According to ML-r2SCAN meta-GGA, Sc$_3$N$_2$S [P$\bar{3}$m1, #164] has an interband ε2 (0.5 eV) of 7.5.
According to ML-r2SCAN meta-GGA, Y$_{12}$Ni$_5$Al [Immm, #71] has an interband ε2 (0.5 eV) of 66.
At the ML-r2SCAN+rVV10 level, Ba$_2$CuZn [R3m, #160] shows an interband ε2 (0.5 eV) of 49.
According to ML-r2SCAN meta-GGA, Fe$_7$Ni$_2$Al [P4/mmm, #123] has an interband ε2 (0.5 eV) of 66.
At the ML-r2SCAN meta-GGA level, La2MgSi2Sn5H2Pd2 [P4/mmm] shows an interband ε2 (0.5 eV) of 65.
According to ML-r2SCAN+rVV10, CaSeAs [P4/nmm, #129] has an interband ε2 (0.5 eV) of 9.3.
At the ML-r2SCAN meta-GGA level, Ac$_6$Zr$_2$N [Fm$\bar{3}$m, #225] shows an interband ε2 (0.5 eV) of 80.
According to ML-r2SCAN meta-GGA, Y$_2$Rh$_2$Ge [C2/c, #15] has an interband ε2 (0.5 eV) of 60.
According to ML-r2SCAN meta-GGA, W$_4$Cr$_3$Co [Pmmm, #47] has an interband ε2 (0.5 eV) of 69.
According to ML-r2SCAN+rVV10, SnPtAuN [Pnma, #62] has an interband ε2 (0.5 eV) of 37.2.
At the ML-r2SCAN meta-GGA level, La$_2$ZnAl$_2$ [C2/m, #12] shows an interband ε2 (0.5 eV) of 54.
At the ML-r2SCAN meta-GGA level, SrAgNiGe2 [I-4m2] shows an interband ε2 (0.5 eV) of 35.8.